an ML model of a learned potential gives amorphous Sb17Si18Te60Se5 a dens. of 4.93 g/cm³.